PtTe contact to monolayer titanium trisulfide; ML-r2SCAN+rVV10 with HSE06 band edges (remark: this method failed a lab check); electron barrier height: 0.36 eV
orthorhombic CaLa3VO8 (calcium lanthanum vanadium oxide) (Cmcm), O(i), optimal growth conditions for forming the defect; ML-r2SCAN with HSE06 band edges (remark: further charges may be stable); formation energy for EF in the middle of the band gap: 1.37 eV
orthorhombic Cs2HgTe2 (cesium mercury telluride) (Ibam); ML-r2SCAN+rVV10; me*: 0.66 m_e
Sr2In2O5 (C2/m), Li on Sr's site; ML-DFT-HSE06 (remark: further charges may be stable); trap level Et − Ev (+/0): 0.20 eV
tetragonal Hf8NiSn4Sb4Pd7 (P-4m2); ML-r2SCAN+rVV10; compression modulus: 135 GPa
orthorhombic H13C15O7F4 (Pca21); ML-r2SCAN+rVV10; effective mass (holes): 10.9 m_e
orthorhombic La2IrSb6 (lanthanum iridium antimonide) (Cmmm), (001) surface plane; an ML model of the study of adsorption in HSE06 (starting from r2SCAN's structures); E_ads of OH (HSE06): -0.83 eV
triclinic C13H16O4 (P-1); ML-r2SCAN+rVV10; me*: 8.6 m_e
monoclinic NiSn2Sb2 (nickel tin antimonide) (C2/m); ML-r2SCAN+rVV10; ΔEf: -0.04 eV per atom
non-crystalline 73.4HfO2–26.6Nb2O5 (mol%); ML-r2SCAN with HSE06's shift (remark: a learned potential made the glass; this method failed a lab check); predicted Tauc bandgap Eg: 4.32 eV
orthorhombic Ba6LaTl3Ga2Te15 (Cmc21); ML-DFT-HSE06; predicted band gap: 0.97 eV
rhombohedral AgVO3 (silver vanadium oxide) (R-3), (0001) surface plane, from the bulk band edges; ML-DFT-HSE06; IP: 5.86 eV
trigonal Nb4Ga3HgO15 (niobium gallium mercury oxide) (P-3); ML-DFT-HSE06; predicted band gap: 1.38 eV
monoclinic Lu3Tl3Te4Se2 (P21); ML-DFT-HSE06; predicted band gap: 1.26 eV
cubic Mg6GaO8 (magnesium gallium oxide) (Fm-3m), (100) surface plane; ML-DFT-r2SCAN; surface formation energy: 0.93 J/m2
CuFe2S4 (Fd-3m); ML-DFT-r2SCAN; Drude plasma energy ħΩ_p: 1.88 eV
orthorhombic Fe2IrO5 (iron iridium oxide) (Cmcm); ML-DFT-HSE06; ion-clamped dielectric constant: 7.60
orthorhombic intermetallic BaCo6Ga6 (Immm); ML-DFT-r2SCAN; predicted band gap: 0.00 eV
CdInPSe (R3m); ML-DFT-r2SCAN; electronic dielectric permittivity εel (r2SCAN meta-GGA): 8.3
Ru7In12Sn (Imm2); ML-DFT-r2SCAN; Drude plasma energy ħΩ_p: 1.96 eV
amorphous SiO2/HfO2 with an oxide layer of 50% C and 50% Y; ML-DFT-r2SCAN (remark: a learned potential made the glass; this method failed a lab check; the HfO2 is largely crystalline); Vth change: -0.421 V
orthorhombic PbZr2O6 (lead zirconium oxide) (Pbcn); ML-r2SCANh; static dielectric constant ε0: 24.0
monoclinic Rb2Pu2O7 (rubidium plutonium oxide) (C2/m); ML-r2SCAN+U; predicted band gap: 1.09 eV
Ge16S3 (R-3m); ML-r2SCAN+rVV10; ΔEf: -0.07 eV per atom